| formula | method | remark | per-atom formation energy [eV per atom] |
|---|---|---|---|
| B$_{25}$Fe$_{63}$Nb$_{12}$ glass | ML-r²SCAN | a learned potential made the glass | -0.01 |